{"formula": "CuCdAlO3", "sg": "No. 20", "case": "neutral oxygen-site vacancy, O-rich", "xc": "ML-r²SCAN", "E_f [eV]": 4.4}
{"formula": "Bi3InSe6", "sg": "No. 160", "case": "neutral selenium-site vacancy, Se-rich", "xc": "ML-HSE06+D3", "E_f [eV]": 1.8}
{"formula": "Mn2(VO4)Cl", "sg": "No. 33", "case": "neutral chlorine-site vacancy, Cl-rich", "xc": "ML-r2SCAN+U", "E_f [eV]": 3.3}
{"formula": "Y3Pt2Zn2Ge4", "sg": "No. 71", "case": "neutral yttrium-site vacancy, Y-rich", "xc": "ML-r²SCAN", "E_f [eV]": 4.0}
{"formula": "MnCo2B", "sg": "No. 62", "case": "neutral boron-site vacancy, B-rich", "xc": "ML-r²SCAN", "E_f [eV]": 1.5}
{"formula": "CaCdHfS4", "sg": "No. 91", "case": "neutral sulfur-site vacancy, S-rich", "xc": "ML-r²SCAN", "E_f [eV]": 3.3}
{"formula": "Ca2CoSiSe4", "sg": "No. 31", "case": "neutral silicon-site vacancy, Si-rich", "xc": "ML-r²SCAN", "E_f [eV]": 2.1}
{"formula": "Ca2PaN3", "sg": "No. 15", "case": "neutral nitrogen-site vacancy, N-rich", "xc": "ML-r²SCAN", "E_f [eV]": 4.1}
{"formula": "V4Ni2Pd3", "sg": "No. 71", "case": "neutral nickel-site vacancy, Ni-rich", "xc": "ML-r²SCAN", "E_f [eV]": 2.1}
{"formula": "AgCdInSe3", "sg": "Cm", "case": "neutral Ag vacancy, Ag-rich", "xc": "ML-r2SCAN+rVV10", "E_f [eV]": 0.5}
{"formula": "La2Yb4Cr2SO18", "sg": "R3", "case": "neutral S vacancy, S-rich", "xc": "ML-r²SCAN", "E_f [eV]": 8.6}
{"formula": "Li8CeS6", "sg": "No. 148", "case": "neutral lithium-site vacancy, Li-rich", "xc": "ML-r²SCAN", "E_f [eV]": 3.3}
{"formula": "Sr4FeBiIr2O12", "sg": "No. 107", "case": "neutral oxygen-site vacancy, O-rich", "xc": "ML-r2SCAN+U", "E_f [eV]": 2.0}
{"formula": "SrPb2O2Cl2", "sg": "No. 12", "case": "neutral strontium-site vacancy, Sr-rich", "xc": "ML-r²SCAN", "E_f [eV]": 8.9}
{"formula": "Cu2Ca3HfS8", "sg": "Pmna", "case": "neutral S vacancy, S-rich", "xc": "ML-r²SCAN", "E_f [eV]": 0.1}
{"formula": "NiMn2Se5", "sg": "No. 63", "case": "neutral selenium-site vacancy, Se-rich", "xc": "ML-r²SCAN", "E_f [eV]": 1.2}
{"formula": "Mn2GeO3", "sg": "No. 9", "case": "neutral oxygen-site vacancy, O-rich", "xc": "ML-r²SCAN", "E_f [eV]": 3.8}
{"formula": "TaMnGe2", "sg": "No. 123", "case": "neutral manganese-site vacancy, Mn-rich", "xc": "ML-r²SCAN", "E_f [eV]": 0.8}
{"formula": "ThH2Se", "sg": "Pmmn", "case": "neutral Se vacancy, Se-rich", "xc": "ML-HSE06", "E_f [eV]": 3.9}
{"formula": "Sr2Ru3B5", "sg": "No. 5", "case": "neutral ruthenium-site vacancy, Ru-rich", "xc": "ML-r²SCAN", "E_f [eV]": 3.0}
{"formula": "Ag2BeSiTe4", "sg": "No. 82", "case": "neutral tellurium-site vacancy, Te-rich", "xc": "ML-r2SCAN+rVV10", "E_f [eV]": 2.2}
{"formula": "Sc2Al2Si6S9O9", "sg": "No. 9", "case": "neutral oxygen-site vacancy, O-rich", "xc": "ML-r²SCAN", "E_f [eV]": 5.5}
{"formula": "A15 Nb3In", "case": "neutral niobium-site vacancy, Nb-rich", "xc": "ML-r²SCAN", "E_f [eV]": 1.8}
{"formula": "Ga5C3N", "sg": "No. 186", "case": "neutral carbon-site vacancy, C-rich", "xc": "ML-r²SCAN", "E_f [eV]": 0.4}
{"formula": "SrHfV2WO11", "sg": "No. 9", "case": "neutral oxygen-site vacancy, O-rich", "xc": "ML-r2SCAN+U", "E_f [eV]": 4.3}
{"formula": "CdHg4S5", "sg": "I-4m2", "case": "neutral S vacancy, S-rich", "xc": "ML-r2SCAN+rVV10", "E_f [eV]": 1.3}
{"formula": "Li3CdGa3S7", "sg": "No. 140", "case": "neutral sulfur-site vacancy, S-rich", "xc": "ML-r2SCAN+rVV10", "E_f [eV]": 2.6}
{"formula": "RbCrO2", "sg": "No. 137", "case": "neutral oxygen-site vacancy, O-rich", "xc": "ML-r²SCAN", "E_f [eV]": 5.2}
{"formula": "Cr3Fe5Pt", "sg": "No. 146", "case": "neutral platinum-site vacancy, Pt-rich", "xc": "ML-r²SCAN", "E_f [eV]": 3.1}
{"formula": "Zr2CaZn", "sg": "No. 123", "case": "neutral calcium-site vacancy, Ca-rich", "xc": "ML-r²SCAN", "E_f [eV]": 1.6}
{"formula": "Ho3Al4Si", "sg": "No. 190", "case": "neutral silicon-site vacancy, Si-rich", "xc": "ML-r²SCAN", "E_f [eV]": 2.4}
{"formula": "Ba2Al2(B2O5)(BO3)2", "sg": "No. 15", "case": "neutral oxygen-site vacancy, O-rich", "xc": "ML-r²SCAN", "E_f [eV]": 6.0}